Properties predicted by machine learning for possibly hypothetical materials (not calculations):

[ML-r2SCAN] Cs6Lu8O18 (P-1): low-frequency dielectric constant = 11.0